Output of a DFT surrogate for real and hypothetical materials (not simulated directly):

compound; method; remark; contact angle [°]
Ce(111) on top of Mo-ended tungsten carbide-type MoC(0001); ML-r2SCAN+rVV10; this method failed a lab check; 0